Learned estimates of DFT results for materials that may not exist (not calculations):

Compound & Space group & Theory & Interband part of Im ε(ω) at a photon energy of 0.5 eV \\
\hline
TiNb2In & Ama2 & ML-DFT-r2SCAN & 96 \\
La2Ni5Al & Amm2 & ML-DFT-r2SCAN & 71 \\
Y3Ge2Mo3Au & P-4m2 & ML-DFT-r2SCAN & 39.7 \\
AuZnTe & C2/m & ML-r2SCAN+rVV10 & 5.0 \\
YIrAl & P-62m & ML-DFT-r2SCAN & 72 \\
Tb2Rh3B6 & Cmmm & ML-DFT-r2SCAN & 44.8 \\
Pt5Ir6Ni & Immm & ML-DFT-r2SCAN & 246 \\
BaLa2Si6 & P6/mmm & ML-DFT-r2SCAN & 71 \\